crystal, space group, method, estimated band gap with spin-orbit coupling [eV]
hexagonal Ca2Cu2PdAs, P-6m2, ML-DFT (r2SCAN), 0.00